Estimates, from a fitted model

Columns: ML-estimated electron effective mass [m₀]; ML-estimated electronic dielectric constant; ML-estimated bulk modulus [GPa]
Be₂Al₆Fe₃Se₁₄: 6.0 5.8 51
Pt₀.₉₇S₁.₈Se₀.₂: 0.33 15.1 51
Cd₁.₄₂₁Zn₀.₀₂₉Fe₁.₁Sn₀.₄₅O₄: 3.0 5.00 180
TbAlZnO₄: 0.45 3.53 163
InGaMg₂O₅: 0.31 3.28 160
Pb₀.₇₃Sn₀.₂₇Se: 0.049 26.1 51
orthorhombic Mn₄Ba₆S₁₁ (No. 56): 0.9 5.0 44.8
Rb₂CdBr₄: 0.44 2.84 13.7
AgGa₂P₅O₁₆: 0.64 2.56 57
In5I7: 0.44 6.8 14.4
K₂LiSb: 0.20 5.6 16.8
Zn2GaFeO5: 6.9 4.27 169
germanium carbide (GeC): 0.38 7.3 198
Sb₀.₅Ge₀.₅: 0.20 19.3 40.8
BrO₃: 1.4 3.47 13.4
BeGeAs₂: 0.35 10.6 78
Ag₂GeP₂: 0.17 14.5 77
CdLu₄Cr₂Fe₂S₁₂: 2.7 7.1 84
Eu₃Si₂BrO₈: 9 3.62 117
CaMgTeO₅: 0.51 3.25 123
ordered Mg₀.₅Zn₀.₅GeAs₂: 0.071 10.8 66
cubic Cd₀.₂Mn₀.₈Te (No. 216): 0.79 7.2 36.4
Sr0.97Sm0.03SnS3: 0.64 6.8 58
SrIn2Se4 (Fd-3m): 0.26 6.0 35.0